Within ML-r²SCAN+rVV10 with HSE06 band edges, antisite strontium on the silicon sublattice in tetragonal Li2SrSiTe4 in I-42m (remark: further charges may be stable) is found to have a (0/-1) charge transition level above the VBM of 0.36 eV. Within ML-HSE, antisite vanadium on the calcium sublattice in monoclinic calcium pyrovanadate in P2_1/c (remark: further charges may be stable) is found to have a (0/-1) charge transition level above the VBM of 4.37 eV. Within ML-HSE, Li on Zn's site in ZnBe3Te4 in P-43m (remark: further charges may be stable) is found to have a (0/-1) charge transition level above the VBM of 0.09 eV. Within ML-HSE, boron on the beryllium site in tetragonal ordered BeSe0.5S0.5 in I-42d (remark: further charges may be stable) is found to have a (0/-1) charge transition level above the VBM of 3.28 eV. Lithium on the zinc site in monoclinic Be3ZnO4 (beryllium zinc oxide) in Cm was studied in ML-r²SCAN with HSE06 band edges (remark: further charges may be stable), where its (0/-1) charge transition level above the VBM equals 1.17 eV. Within ML-DD-RSH-CAM, germanium on the phosphorus site in tetragonal zinc tetraphosphide in P4_12_12 (remark: further charges may be stable) is found to have a (0/-1) charge transition level above the VBM of 0.02 eV. Cd on Ba's site in BaAl2O(BO3)2 in R32 was studied in ML-r²SCAN with HSE06 band edges (remark: further charges may be stable), where its (0/-1) charge transition level above the VBM equals 5.43 eV. Within ML-r²SCAN+rVV10 with HSE06 band edges, antisite silver on the calcium sublattice in monoclinic CaAgSbO3 in P2_1/m (remark: further charges may be stable) is found to have a (0/-1) charge transition level above the VBM of 0.93 eV. Magnesium on the yttrium site in monoclinic YInSe2 (yttrium indium selenide) in C2 was studied in ML-r²SCAN+rVV10 with HSE06 band edges (remark: further charges may be stable), where its (0/-1) charge transition level above the VBM equals 0.00 eV. Si on Er's site in Er3CuSiS7 in P63 was studied in ML-r²SCAN with HSE06 band edges (remark: further charges may be stable; 4f levels left out), where its (0/-1) charge transition level above the VBM equals 1.22 eV. Si on V's site in Sr2BiV3O11 in P-1 was studied in ML-r²SCAN with HSE06 band edges (remark: further charges may be stable), where its (0/-1) charge transition level above the VBM equals 1.17 eV. Within ML-HSE, chromium on the cadmium site in tetragonal AgCuCdSiS4 in I-4 (remark: further charges may be stable) is found to have a (0/-1) charge transition level above the VBM of 1.83 eV. Within ML-HSE, As on O's site in CaPdP2O7 in Imma (remark: further charges may be stable) is found to have a (0/-1) charge transition level above the VBM of 1.34 eV. Within ML-HSE, Ta on Zn's site in CaZn(CO3)2 in R-3 (remark: further charges may be stable) is found to have a (0/-1) charge transition level above the VBM of 5.37 eV. Lithium on the calcium site in orthorhombic Ca2TiO4 (calcium titanium oxide) in Pnma was studied in ML-DD-RSH-CAM (remark: further charges may be stable), where its (0/-1) charge transition level above the VBM equals 2.43 eV. Within ML-r²SCAN with HSE06 band edges, Be on Ga's site in Ga5As3S3 in Pmm2 (remark: further charges may be stable) is found to have a (0/-1) charge transition level above the VBM of 0.24 eV.